At the ML-r²SCAN+rVV10 level, Sb₂Si in C2/m shows a longitudinal sound speed of 3.3 km/s. At the ML-DFT (r2SCAN) level, Zr₃S₂ in R3̄m shows a longitudinal sound speed of 5.9 km/s. At the ML-r²SCAN+rVV10 level, TiOF₂ in Immm shows a longitudinal sound speed of 6.4 km/s. At the ML-DFT (r2SCAN) level, Sr4Zn3InSi3 in Cmcm shows a longitudinal sound speed of 4.5 km/s. At the ML-DFT (r2SCAN) level, Y₄Ni₃Rh in Pm shows a longitudinal sound speed of 4.2 km/s. At the ML-DFT (r2SCAN) level, MgSb₂S₅ in Pbca shows a longitudinal sound speed of 3.9 km/s. At the ML-r²SCAN+rVV10 level, La₃Zn₆Sn₃Se₈S₄ in P3̄ shows a longitudinal sound speed of 3.8 km/s. According to ML-DFT (r2SCAN), Sc₃Ge₅ in Pnma has a longitudinal sound speed of 5.3 km/s. According to ML-r²SCAN+U, Ca₄Mn₂SnP₂O₁₅ in Cm has a longitudinal sound speed of 6.4 km/s. At the ML-r²SCAN+U level, ZnV₄(CO₄)₆ in P1̄ shows a longitudinal sound speed of 5.6 km/s. According to ML-DFT (r2SCAN), Ti₄PbAl in Cmmm has a longitudinal sound speed of 5.0 km/s. According to ML-r²SCAN+U, CaMn₈Tl₃Cl₂₁ in P4mm has a longitudinal sound speed of 3.4 km/s.